These calculated values have been blurred a little, so none is exact.

The value we adopt for the approximate r2SCAN upper bound to the energy barrier for migration in three dimensions of He hopping between interstitial positions in cubic Al5 O12 Y3 (Ia-3d, garnet, q=0) is about 1.59 eV.
Turning to Ni migration by the interstitial mechanism in ZrO2 (P21/c, monoclinic, charge 0), the approximate r2SCAN upper bound to the energy barrier for migration in three dimensions amounts to about 2.66 eV.
The approximate r2SCAN number for the upper bound to the energy barrier for migration in three dimensions of vacancy-assisted diffusion of substitutional W on Ti sites in hexagonal Ti (P63/mmc, hcp) is about 0.5 eV.
Using approximate r2SCAN, we find that the upper bound to the energy barrier for migration in three dimensions for vacancy-assisted diffusion of substitutional Au on Ti sites in orthorhombic Si2 Ti1 (Fddd, C54) is 4.26 eV.
For a system consisting of Ta hopping between interstitial positions in orthorhombic F3 Y1 (Pnma, orthorhombic, q=+2, unpaired electrons: 1), the approximate r2SCAN upper bound to the energy barrier for migration in three dimensions is 1.95 eV.
The upper bound to the energy barrier for migration in three dimensions obtained with approximate r2SCAN for Br hopping between interstitial positions in hexagonal Al1 N1 (P63mc, wurtzite, q=-1) (remark: r2SCAN's barrier changed by +0.30 eV from the smaller supercell to the larger, so it may not be converged in the cell's size) is 2.2 eV.
Q: What is the approximate r2SCAN upper bound to the energy barrier for migration in three dimensions for P hopping between interstitial positions in monoclinic Ga2 O3 (C2/m, β-phase, q=+3)? A: about 2.85 eV.
The entry for C migration by the vacancy mechanism in ZrO2 (P21/c, monoclinic, on O's site, paired with a vacancy of O, charge 0) records the approximate r2SCAN upper limit of the migration energy within the (1 0 0) plane as about 3.26 eV.
Within the approximate r2SCAN approximation, the upper bound to the energy barrier for migration in three dimensions for Sn hopping between interstitial positions in rhombohedral F1 O1 Y1 (R-3m, rhombohedral, q=0) (remark: The r2SCAN search in the smaller supercell gave a path whose top lies 0.5 eV above this path's highest saddle in that same cell; In r2SCAN another form that isn't compact lies up to 0.6 eV below the one that the barrier counts from; In r2SCAN the search met a form with two or more host atoms on other elements' sites, 2.4 eV under the path's top; The lowest form's or the saddle's largest moves, in the smaller cell and then in HSE06, add up to over 0.8 Å, so HSE06's value is less sure) takes the value 1.81 eV.
The table lists the approximate r2SCAN upper bound to the energy barrier for migration in three dimensions for Mn hopping between interstitial positions in rhombohedral Al1 La1 O3 (R-3c, rhombohedral, q=0, unpaired electrons: 1) as about 2.06 eV.
For In migration by the vacancy mechanism in TiSi2 (Fddd, C54, on Ti's site, paired with a vacancy of Ti), the upper bound to the energy barrier for migration in three dimensions at the approximate r2SCAN level of theory is about 4.94 eV.
We consider Zr migration by the vacancy mechanism in Ga2O3 (C2/m, β-phase, on Ga's site, paired with a vacancy of Ga, charge -2) (remark: r2SCAN's barrier changed by -0.36 eV from the smaller supercell to the larger, so it may not be converged in the cell's size), for which the approximate r2SCAN upper bound to the energy barrier for migration in three dimensions is 3.70 eV.
